# Values estimated by a neural network for possibly hypothetical materials (not first-principles results)

Calculations on trigonal Al4Co8Mn2ScZn in P-3m1 with ML-HSE06 yield an estimated VBM–CBM gap of 0.00 eV.

Calculations on monoclinic AsCaClSe2 in C2/m with ML-HSE06 yield an estimated VBM–CBM gap of 1.41 eV.

With ML-HSE06, we obtain for BaHfF6 in Fm-3m an estimated VBM–CBM gap of 9.20 eV.

With ML-HSE06, we obtain for tetragonal In8Ni7PdRh7ZnZr8 in I-4m2 an estimated VBM–CBM gap of 0.00 eV.

With ML-HSE06, we obtain for triclinic C14H22Cl4N2ZnO10 in P-1 an estimated VBM–CBM gap of 3.77 eV.

With ML-HSE06, we obtain for orthorhombic TaNiRuCu intermetallic in Pmmm an estimated VBM–CBM gap of 0.00 eV.

Calculations on tetragonal gadolinium technetium oxide Gd2TcO5 in I4/m with ML-HSE06 yield an estimated VBM–CBM gap of 2.15 eV.

Calculations on orthorhombic C9H12As4S2 in Fdd2 with ML-HSE06 yield an estimated VBM–CBM gap of 3.53 eV.

Calculations on rhombohedral In14Mg7Se2SiTe30 in R-3c with ML-G0W0 with spin-orbit coupling yield an estimated VBM–CBM gap of 1.29 eV.

With ML-HSE06, we obtain for triclinic Ge3I8K4Pu2Se4U2 in P1 an estimated VBM–CBM gap of 1.43 eV.

Calculations on tetragonal AuH3SbSn in I-4m2 with ML-HSE06 yield an estimated VBM–CBM gap of 0.09 eV.

With ML-HSE06, we obtain for monoclinic hafnium tin tantalum oxide Hf4SnTa2O14 in C2/c an estimated VBM–CBM gap of 3.54 eV.

With ML-HSE06, we obtain for Na2P3 in Fddd an estimated VBM–CBM gap of 1.46 eV.

With ML-HSE06, we obtain for monoclinic La9Po2Se19Y3 in P2_1/c an estimated VBM–CBM gap of 1.35 eV.

Calculations on Zn2SiO4 in P-1 with ML-DD-RSH-CAM yield an estimated VBM–CBM gap of 6.91 eV.

Calculations on Sr3Hf2ZrAs6 in C2/m with ML-HSE06 yield an estimated VBM–CBM gap of 0.00 eV.